Crystal; Space group; Functional; Remark; Result
MnPd2Au2; C2/m; ML-HSE06; -; predicted energy gap 0.0 eV
In0.125Ga0.875As/Al0.8125Ga0.1875As0.875P0.125 on Ge(110); -; ML-HSE06 + SOC; this method failed a lab check; band offset CBM(Al0.8125Ga0.1875As0.875P0.125) − CBM(In0.125Ga0.875As) 0.3 eV
BeZn3Se4; #215; ML-r2SCAN; -; r2SCAN-calculated ε_inf 6.2
amorphous ZrO2 with a largely disordered Zr3Ir overlayer; -; ML-r2SCAN; "a learned potential made the glass; this method failed a lab check"; effective work function (EWF) 3.6 eV